Estimated by a model fitted to DFT

compound & symmetry & case & functional & migration barrier [eV] \\
\hline
SiC & P63mc & Cu migration by the vacancy mechanism, 4H, on Si's site, paired with a vacancy of Si, charge -2 & ML-HSE06 hybrid DFT & 3.41 \\
bixbyite diindium trioxide & - & Pd interstitial migration, charge state 0 & ML-estimated HSE06 hybrid DFT & 0.71 \\
θ-aluminum(III) oxide & - & Ru interstitial migration, charge state 0 & estimated r2SCAN meta-GGA & 0.65 \\
polar orthorhombic hafnium(IV) oxide & - & Fe interstitial migration, charge state +3 & ML-HSE06 hybrid DFT & 3.12 \\
CdTe (cadmium(II) telluride) & - & vacancy-assisted diffusion of substitutional Ti on Cd sites, charge state 0 & surrogate r2SCAN meta-GGA & 1.36 \\
WSe2 & P63/mmc & S migration by the interstitial mechanism, bulk 2H, charge +1 & ML-HSE06 hybrid DFT & 1.06 \\
bulk 2H-tungsten(IV) sulfide & - & Ta interstitial migration, charge state +1 & ML-estimated HSE06 hybrid DFT & 1.48 \\